Wherever a method is named below, the value is a machine-learned estimate of what it would give, not a calculation or measurement. Some random noise has been added.

ML-HSE06 predicts the pair binding strength (energy by which the neutral pair lies below its separate neutral constituents) for Bi substituting for O paired with a single C interstitial at nearest-neighbour distance in SiO2 (P3221) to be 2.67 eV.
Evaluating the neutral binding energy (referenced to the two isolated neutral defects, positive if pairing is favoured) for a pair of adjacent defects in zircon, ZrSiO4 comprising Cl substituting for O and Sb substituting for Zr with ML-HSE06 gives 1.13 eV.
Based on ML-HSE06, the binding energy (separated minus paired, all defects neutral) for Bi substituting for O and F substituting for O in adjacent positions in the Ga2O3 (C2/m) lattice is estimated at about 1.23 eV.
Evaluating the defect-pair binding energy for the Pt_W substitutional defect and a single Li adatom on neighbouring sites in monolayer WSe2 (remark: all defects neutral) with ML-HSE06 gives 1.7 eV.
Result for a defect pair in monolayer MoTe2 with a single Ga atom replacing Te next to a single Ru adatom, ML-HSE06 level, defect-pair binding energy (all species neutral, positive for attraction): about 0.66 eV.
The ML-HSE06 prediction for the defect-pair binding energy (all species neutral, positive for attraction) of a pair of adjacent defects in SiC (F-43m) comprising substitutional Bi on the C site and an interstitial O atom is about 1.47 eV.
The ML-HSE06 value of the association energy (energy released on pairing, with all species neutral) for an extra W atom between lattice sites immediately neighbouring one Cl atom in an interstitial position in BeO is 5.63 eV.
The entry for Cu on the Te sublattice and the As_Mo substitutional defect on neighbouring sites in monolayer MoTe2 records the ML-HSE06 binding energy (drop in energy from two distant neutral defects to one neutral pair) as 1.5 eV.
Within ML-HSE06, the binding energy (energy released when two neutral defects form a neutral pair) for the B interstitial immediately neighbouring the S vacancy in bulk 2H-WS2 comes to 3.4 eV.
This section concerns substitutional Sb on the O site and Sb at a site normally held by O in adjacent positions in the cuprite Cu2O lattice, whose binding energy (energy released when two neutral defects form a neutral pair) in ML-HSE06 is 0.05 eV.
Note that the ML-HSE06 pair binding energy for zinc-blende GaP with Te occupying one P site sitting right next to one vanadium atom in an interstitial position (remark: all defects neutral) is 0.0 eV.
